Machine-learning estimates, not calculations

Calculations on interstitial vanadium diffusion in zircon-type ZrSiO4 (charge state +2) with surrogate HSE yield a migration barrier of 0.9 eV.
Calculations on Mn_i diffusion in tetragonal ZrO2 (charge state +2) with ML-estimated r²SCAN yield a migration barrier of 2.05 eV.
Calculations on the vanadium–vacancy pair moving on the C sublattice in 4H-SiC (charge state -2) with estimated r²SCAN yield a migration barrier of 4.04 eV.
With surrogate r²SCAN, we obtain for N_i diffusion in zincblende AlAs (charge state +1) a migration barrier of 1.62 eV.
Calculations on Sb migration by the interstitial mechanism in Y3Al5O12 (Ia-3d) (garnet, charge +3) with surrogate HSE yield a migration barrier of 1.48 eV.
With surrogate r²SCAN, we obtain for the Be–vacancy pair moving on the B sublattice in zincblende BN (charge state -4) a migration barrier of 2.96 eV.
Calculations on Ti_i diffusion in ordered zincblende InGaAs2 (charge state +1) with surrogate r²SCAN yield a migration barrier of 0.96 eV.
With ML-r²SCAN, we obtain for the Sn–vacancy pair moving on the Au sublattice in fcc Au a migration barrier of 0.66 eV.
With ML-predicted r²SCAN, we obtain for Nb_i diffusion in rhombohedral YOF (charge state +5) a migration barrier of 2.55 eV.
Calculations on Zr_i diffusion in fluorite-type CaF2 (charge state +4) with ML-estimated r²SCAN yield a migration barrier of 3.02 eV.
Calculations on B_i diffusion in rhombohedral LaAlO3 (charge state -1) with ML-estimated r²SCAN yield a migration barrier of 1.82 eV.
With ML-estimated HSE, we obtain for C migration by the vacancy mechanism in GeO2 (P3121) (α-quartz, on O's site, paired with a vacancy of O, charge 0) a migration barrier of 3.14 eV.